Surrogate-model predictions

[ML-estimated r2SCAN+rVV10] NaLuS2(10-14) [R-3m] on top of SrTiO3(100) [Pm-3m]: work of separation = 1.65 J/m²